Surrogate-model predictions for real and hypothetical materials (not simulated directly).

Calculations on HfTaO<sub>3</sub>N [P2<sub>1</sub>, monoclinic] with ML-DFT-r2SCAN yield an electronic permittivity by r2SCAN of 6.09.
With ML-HSE06, on the structure from HSEsol, we obtain for Al<sub>2</sub>SnSe [I-42d, tetragonal] an electronic permittivity in HSE06 of 10.3.
Calculations on LiInTe<sub>2</sub> (lithium indium telluride) [I-42d, tetragonal] with ML-r²SCAN and r²SCAN+rVV10 yield an electronic permittivity of 6.35.
Calculations on Mg7ZnCd8Te8Se8 [P1] with ML-DFT-r2SCAN yield an electronic permittivity by r2SCAN of 5.92.